# Values estimated by a neural network for possibly hypothetical materials

We ran ML-HSE06 hybrid DFT on warwickite-type MgInBO₄ and found that its electronic part of the relative permittivity (εel) is 3.20. We ran ML-HSE06 hybrid DFT on Sr3AlF9 in Pnma and found that its electronic part of the relative permittivity (εel) is 2.07. When Mn3AlSn2F14 in P31 is calculated with ML-HSE06 hybrid DFT, the electronic part of the relative permittivity (εel) is 2.44. When Al3 P2 S1 Se6 Si1 in Cc, #9 is calculated with ML-HSE06 hybrid DFT, the electronic part of the relative permittivity (εel) is 5.76. When Na1 O6 Pu1 Sm2 in Fmm2, #42 is calculated with ML-HSE06 hybrid DFT, the electronic part of the relative permittivity (εel) is 3.97. We ran ML-HSE06 hybrid DFT on Al6 H6 Rb2 in Fm3̄m, #225 and found that its electronic part of the relative permittivity (εel) is 5.61. We ran ML-r2SCAN meta-GGA on Cs2YBiTe in Pbcm and found that its r2SCAN high-frequency relative permittivity is 5.52. When magnesium metasilicate in Cc, #9 is calculated with ML-r2SCAN meta-GGA, the r2SCAN high-frequency relative permittivity is 2.33. We ran ML-HSE06 hybrid DFT on H1 O5 S1 Tl1 in I4mm, #107 and found that its electronic part of the relative permittivity (εel) is 2.86. When bismuth orthoniobate in P6̄2m, #189 is calculated with ML-r2SCAN meta-GGA, the electronic part of the relative permittivity (εel) is 5.98. When C₅H₇I₃N₂ in P1̄, #2 is calculated with ML-r2SCAN meta-GGA, the r2SCAN high-frequency relative permittivity is 4.15. We ran ML-r2SCAN meta-GGA on Ga5P3Te2S in Pmm2 and found that its electronic part of the relative permittivity (εel) is 9.0. When F5 Na1 O1 Rb2 Sn1 in I4mm, #107 is calculated with ML-HSE06 hybrid DFT, the electronic part of the relative permittivity (εel) is 2.15. We ran ML-HSE06 hybrid DFT on caustic potash in Pnma, #62 and found that its electronic part of the relative permittivity (εel) is 2.33. When Ag4 Al1 I3 Te2 in P2₁, #4 is calculated with ML-r2SCAN meta-GGA, the r2SCAN high-frequency relative permittivity is 5.83. When C₉H₁₄N₄O in P1̄, #2 is calculated with ML-r2SCAN meta-GGA, the electronic part of the relative permittivity (εel) is 2.68. When Ag1 Li1 O3 Pb1 in C2/c, #15 is calculated with ML-HSE06 hybrid DFT, the electronic part of the relative permittivity (εel) is 5.09. We ran ML-r2SCAN meta-GGA on Li1 Nb1 Se2 in P6₃/mmc, #194 and found that its electronic part of the relative permittivity (εel) is 12.8. When CaAc2O4 in Pnma is calculated with ML-PBE0, the electronic part of the relative permittivity (εel) is 3.72. We ran ML-r2SCAN meta-GGA on Ge5 P12 Se10 Si5 W12 in P3̄1m, #162 and found that its r2SCAN high-frequency relative permittivity is 13.2. When Na2RuTaO6 in P21/c is calculated with ML-HSE06 hybrid DFT, the electronic part of the relative permittivity (εel) is 6.49. We ran ML-r2SCAN meta-GGA on Ca1 O8 Si3 Sr1 in P3̄, #147 and found that its electronic part of the relative permittivity (εel) is 2.67. When Mg3NbPO8 in C2/m is calculated with ML-r2SCAN meta-GGA, the electronic part of the relative permittivity (εel) is 3.22. When CrRhS3 in P21/m is calculated with ML-r2SCAN meta-GGA, the r2SCAN high-frequency relative permittivity is 14.4. We ran ML-r2SCAN meta-GGA on dilithium oxide in Pn3̄m, #224 and found that its r2SCAN high-frequency relative permittivity is 2.77. We ran ML-r2SCAN meta-GGA on Ga1 Li1 Mg2 Te4 in Pmn2₁, #31 and found that its r2SCAN high-frequency relative permittivity is 5.62. We ran ML-r2SCAN+U and HSE06 on Am1 Ba1 Cr1 O6 Sr1 in C2/c, #15 and found that its electronic part of the relative permittivity (εel) is 5.17. We ran ML-HSE06 hybrid DFT on Na1 O8 Ta3 in C2/c, #15 and found that its electronic part of the relative permittivity (εel) is 4.27. We ran ML-HSE06, on the structure from r2SCAN+U on Cu1 I1 O2 Sr1 in Cmcm, #63 and found that its electronic part of the relative permittivity (εel) is 4.29. We ran ML-HSE06 hybrid DFT on Al1 Fe1 O4 Zn1 in Imma, #74 and found that its electronic part of the relative permittivity (εel) is 3.92. When Mg4 S15 Sc8 Te1 in Cm, #8 is calculated with ML-r2SCAN meta-GGA, the electronic part of the relative permittivity (εel) is 6.38. We ran ML-r2SCAN meta-GGA on Fe2 O7 Ti2 in C2/m, #12 and found that its electronic part of the relative permittivity (εel) is 5.42.